amorphous Al69Y31 oxynitride with 22% N was studied in ML-r2SCAN with HSE06's shift (remark: a learned potential made the glass; this method failed a lab check), where its predicted Tauc optical gap equals 4.53 eV.